None of the values below was calculated or measured; each is a machine-learned estimate of what the named method would yield. Some random noise has been added.

Modelling one carbon atom in an interstitial position at the junction of TaSn2 and Si(001) (remark: an idealized interface) with ML-estimated DFT (r2SCAN), one finds that the segregation energy (minimum dopant energy over interface sites minus its energy within the semiconductor) is about -2.97 eV.
Applied to substitutional bismuth placed at the Cr3Ga (relaxed from COD 1524415)-on-Si(001) interface (remark: an idealized interface), ML-estimated DFT (r2SCAN) gives the segregation energy (minimum dopant energy over interface sites minus its energy within the semiconductor) as -1.74 eV.
Result for a substitutional tin atom in the interfacial region of AuSn (relaxed from COD 1510301)/Si(001) (remark: an idealized interface), ML-estimated DFT (r2SCAN) level, segregation energy (negative when the best interface site is more stable than a site inside the semiconductor): -0.41 eV.
Note that the ML-estimated DFT (r2SCAN) best-site segregation energy for aluminum at an interstitial site where HfGe meets Si(111) (remark: an idealized interface) is -2.4 eV.
For the hafnium interstitial at the interface between Ti and Si(001) (remark: an idealized interface), ML-estimated DFT (r2SCAN) gives the interface segregation energy as -3.4 eV.
The ML-estimated DFT (r2SCAN) prediction for the interface segregation energy (lowest-energy interface site minus semiconductor bulk site) of one selenium atom in place of a host Si atom at the boundary between Si(111) and a film of Yb (remark: an idealized interface) is about -1.8 eV.
Based on ML-estimated DFT (r2SCAN), the interface segregation energy (lowest-energy interface site minus semiconductor bulk site) for the gallium-on-Si substitution at the interface of NiP3 (relaxed from COD 1526484) on Si(110) (remark: an idealized interface) is estimated at -0.6 eV.
Q: What is the ML-estimated DFT (r2SCAN) segregation energy (best interface site versus semiconductor bulk, negative values favour pile-up) for the IrO2 (rutile type)/Si(001) heterointerface hosting the Se_Si substitutional defect (remark: an idealized interface)? A: -2.9 eV.
Within ML-estimated DFT (r2SCAN), the interfacial dopant segregation energy for the Au_i defect located at the Ge(111)/Au boundary (remark: an idealized interface) comes to -1.34 eV.
In the ML-estimated DFT (r2SCAN) description of the Pd_i defect at the plane of contact between Hf2Ga3 (relaxed from COD 1522706) and Si(110) (remark: an idealized interface), the energy of segregation (dopant at the optimal interface site minus dopant in the semiconductor) is -2.0 eV.
The ML-estimated DFT (r2SCAN) functional places the best-site segregation energy for a single antimony atom replacing Si at the junction of YCu5 (relaxed from COD 2106139) and Si(110) (remark: an idealized interface) at about -1.2 eV.
ML-estimated DFT (r2SCAN) | a single magnesium atom replacing Si at the boundary between SiGe(001) and a film of Rh2Ge (remark: an idealized interface) | interface segregation energy (lowest-energy interface site minus semiconductor bulk site) | -2.18 eV
With exchange and correlation described by ML-estimated DFT (r2SCAN), the interfacial segregation energy (energy at the preferred interface site, taking the semiconductor interior as zero) for an interstitial hydrogen atom at the Si(001) face beneath a layer of Au (remark: an idealized interface) is -0.4 eV.
Using ML-estimated DFT (r2SCAN), we find that the bulk-to-interface transfer energy (dopant energy at the best interface site minus that in the semiconductor) for one zinc atom in an interstitial position at the buried interface of Gd5Si3-covered Si(111) (remark: an idealized interface) is about -2.1 eV.
